Task: estimate the ML-r²SCAN+rVV10 result for monoclinic Sr2Al2In4Se13 [P21/m, No. 11].
Answer: modulus of elasticity in shear 19 GPa

Q: What does ML-r2SCAN give for tetragonal ZnGeSi2O6 [I-42m, No. 121]?
A: The mh* is 4 m₀.

Q: What does ML-r2SCAN give for PtSi deposited on a-HfO2 (remark: a learned potential made the glass; this method failed a lab check)?
A: The effective gate work function φm,eff is 4.2 eV.

Q: What does ML-r²SCAN+rVV10 give for Ni(111) deposited on Cu2O(111) (remark: this method failed a lab check)?
A: The work of interfacial separation per unit area is 2.4 J m-2.